ML-r2SCAN meta-GGA predicts that Ru3In on amorphous Al2O3 (remark: a learned potential made the glass; this method failed a lab check) has an effective work function of 4.2 eV.
ML-r2SCAN meta-GGA predicts that amorphous Sn54Ga38Si8 oxide (remark: a learned potential made the glass) has a static dielectric constant of 13.
ML-r2SCAN+rVV10 with HSE06 band edges predicts that monolayer GaTe on PdTe2 (remark: this method failed a lab check) has an electron barrier of 1.0 eV.
ML-r2SCAN with HSE06's shift predicts that glassy Si-Te-Se (38 at.% Te and 17 at.% Se, balance Si) (remark: a learned potential made the glass; this method failed a lab check) has an estimated Tauc gap of 1.4 eV.